Estimated by a model fitted to DFT

{"formula": "cubic MgPd (110) on a tetragonal Ca4As2O (001) substrate", "xc": "estimated r²SCAN+rVV10", "remark": "this method failed a lab check: work of separation", "ideal work of separation [J m⁻²]": 1.28}
{"formula": "cubic Rh (111) on a tetragonal Ba2PbO4 (112) substrate", "xc": "estimated r²SCAN+rVV10", "remark": "this method failed a lab check: work of separation", "ideal work of separation [J m⁻²]": 1.9}